Estimates, from a fitted model

For each compound: ML-estimated room-temperature thermal conductivity [W/mK]; ML-estimated enthalpy of formation ΔH_f [eV/atom]
Ge₃H₂O₄ (Immm, #71) | 3.22 -1.22
Li0.3Ta0.98Nb0.02S2 | 3.18 -1.29
KPr(MoO4)2 | 2.50 -2.54
NbSe₁.₈₅S₀.₁₅ | 3.30 -0.99
BeAl₁.₉Cr₀.₁O₄ | 18.5 -3.36
TiAg₉ | 39.6 0.01
AgYbSH2 | 1.65 -0.79
R-3m LiYS2 | 3.31 -2.13
PdS₆Sb₂ (C2/m, #12) | 4.48 -0.25
Ge₀.₈₁Al₀.₁₉ | 23.3 -0.01
BaBiSO | 1.24 -1.76
Ag₀.₄Cu₀.₆GaTe₂ | 2.34 -0.33
Ca₀.₁Mg₀.₉O | 10.7 -3.11
Tl₂BiAsS₄ | 0.53 -0.33
LiCoNi | 42.7 -0.04
CsBiRu₂ | 4.28 0.11